ML estimates for real and hypothetical materials

Hf4Zr4Sc3GaRh4 in Imm2 | ML-DFT-r2SCAN | plasma frequency 2.61 eV
Y6Ni4PdO in #123 | ML-DFT-r2SCAN | plasma frequency 4.47 eV
CaPd7Sn2 in #139 | ML-DFT-r2SCAN | plasma frequency 4.28 eV
ScPd2Al3 in P6/mmm | ML-DFT-r2SCAN | plasma frequency 4.98 eV
Ba4Zn3Ge in Pmm2 | ML-DFT-r2SCAN | intraband plasma energy at the r2SCAN level 2.03 eV
Sc4GaBiO in #63 | ML-DFT-r2SCAN | plasma frequency 1.92 eV
CaLaB12 in #119 | ML-DFT-r2SCAN | plasma frequency 3.93 eV
Ba7Co5 in C2/m | ML-DFT-r2SCAN | plasma frequency 1.35 eV
Sc13In2Fe2Co14Pt4 in #119 | ML-DFT-r2SCAN | plasma frequency 2.46 eV
BaSr5Mg2Zn4Ag2 in #44 | ML-DFT-r2SCAN | plasma frequency 3.05 eV
Ca2Zn3Al6 in P-62m | ML-DFT-r2SCAN | plasma frequency 4.14 eV
Ca3Ga2 in #136 | ML-DFT-r2SCAN | plasma frequency 2.24 eV